Machine-learning estimates for materials that may not exist:

compound, symmetry, system, functional, remark, (−/0) defect level above the top of the valence band [eV]
HCl, "I4_1/amd, tetragonal", H-site vacancy, ML-r²SCAN+rVV10 with HSE06 band edges, further charges may be stable, 3.06